Surrogate-model predictions for real and hypothetical materials (not calculations):

We ran ML-PBEsol on Nb3SiRb (Cmcm) and found that its intrinsic resistivity at 300 K is 74 μΩ·cm.
We ran ML-r2SCAN on VAu$_{2}$ (#139) and found that its intrinsic resistivity at 300 K is 21.9 μΩ·cm.
We ran ML-r2SCAN+rVV10 with HSE06 band edges on ML α-In$_{2}$Se$_{3}$ (tetrahedral In down) on a Sb(0001) electrode (remark: this method failed a lab check) and found that its Schottky barrier Φ$_{n}$ is 0.42 eV.
When the (11$\bar{2}$0) MgIn$_{2}$Ge$_{6}$P$_{2}$ surface (#194) is calculated with ML-r2SCAN, the surface energy γ is 0.94 J m-2.
We ran ML-r2SCAN on amorphous La$_{20.3}$Si$_{20.3}$O$_{35.6}$N$_{23.7}$ (remark: a learned potential made the glass) and found that its predicted E$_{gap}$ (incl. tail states) is 3.03 eV.
When C$_{7}$H$_{4}$BrN (#14) is calculated with ML-r2SCAN+rVV10, the electron effective mass m* is 4.6 m0.
When ScCoSi (#62) is calculated with ML-r2SCAN, the shear modulus is 87 GPa.
When monoclinic SnNb$_{2}$O$_{6}$(100) deposited on orthorhombic Ag$_{2}$SO$_{4}$(001) is calculated with ML-r2SCAN+rVV10 with HSE06 band edges, the VBM of SnNb$_{2}$O$_{6}$ relative to Ag$_{2}$SO$_{4}$ is 0.76 eV.
When amorphous gallium-silicon-antimony-tellurium (26 at.% Ga, 12 at.% Si, 31 at.% Sb and 31 at.% Te) is calculated with ML-r2SCAN+rVV10 (remark: a learned potential made the glass), the mass density is 5.39 g/cm3.
We ran ML-r2SCAN+U on the (10$\bar{1}$4) CaCo(CO$_{3}$)$_{2}$ surface (#148) (from the bulk band edges) and found that its VBM depth below vacuum is 6.27 eV.
We ran ML-r2SCAN+rVV10 on ML SnO on an In(101) electrode and found that its work per unit area to rigidly separate the interface is 0.37 J m-2.
We ran ML-r2SCAN on a dilute Mg impurity in Sn (#227) and found that its enthalpy of dissolution of the solute from its elemental form is 0.35 eV.